Estimates, from a fitted model

Columns: ML-estimated tensile modulus [GPa]; ML-estimated atomic volume Ω [Å³]; ML-estimated enthalpy of formation from the elements [eV/atom]; ML-estimated bulk modulus [GPa]
Tb2CoSi2 = 160 19.04 -0.81 102
Y2TeO2 = 110 19.02 -3.28 88
Zr0.88Y0.12S1.926 = 64 22.7 -1.82 44.9
Nb2H3C3N2 = 130 9.79 -0.36 70
Ti0.6Al0.4N = 450 9.29 -1.69 264
Sr5Zr3Al3Ir2O12 = 230 13.04 -3.02 159
Hf2Sc3C4As (Fm-3m) = 260 13.98 -1.00 159
ZrMn4NF4 = 120 12.96 -2.10 93